Approximate values from a learned model for possibly hypothetical materials

ScTa5B2C2 in C2/m, neutral Sc vacancy, Sc-rich; ML-r²SCAN; ΔE_f: 4.43 eV
Mg2IrAs in F-43m, cubic, neutral vacancy on the iridium sublattice (V(Ir)), Ir-rich conditions; ML-r²SCAN; ΔE_f: 0.01 eV
CaYRhNi in F-43m, cubic, neutral vacancy on the rhodium sublattice (V(Rh)), Rh-rich conditions; ML-r²SCAN; ΔE_f: 1.10 eV
CrNi6Sn in P4/mmm, tetragonal, neutral vacancy on the nickel sublattice (V(Ni)), Ni-rich conditions; ML-r²SCAN; ΔE_f: 1.14 eV
Dy4V6Co3Ge3O18 in P1, triclinic, neutral vacancy on the vanadium sublattice (v(V)), V-rich conditions; ML-r²SCAN; ΔE_f: 1.32 eV
ScAsS in Pm-3, cubic, neutral vacancy on the sulfur sublattice (V(S)), S-rich conditions; ML-r²SCAN; ΔE_f: 3.35 eV
Sr3Ca7 in C2/m, monoclinic, neutral vacancy on the strontium sublattice (V(Sr)), Sr-rich conditions; ML-r²SCAN; ΔE_f: 1.10 eV
GaNbO4 in C2/m, neutral O vacancy, O-rich; ML-HSE06; ΔE_f: 5.15 eV
WMn2Si4 in Immm, orthorhombic, neutral vacancy on the silicon sublattice (V(Si)), Si-rich conditions; ML-r²SCAN; ΔE_f: 1.36 eV
Li7USe6 in R3, rhombohedral, neutral vacancy on the lithium sublattice (V(Li)), Li-rich conditions; ML-r2SCAN+rVV10; ΔE_f: 2.80 eV
NbIr2 in P6_3/mmc, hexagonal, neutral vacancy on the niobium sublattice (V(Nb)), Nb-rich conditions; ML-r²SCAN; ΔE_f: 2.73 eV
Rb4LuAg2Sb2Br15 in Fm-3m, neutral Br vacancy, Br-rich; ML-r2SCAN+rVV10; ΔE_f: 2.27 eV